## LaCo₂In(110) surface [Fm-3m, #225]
ML-r2SCAN results
vacuum work function: 3.10 eV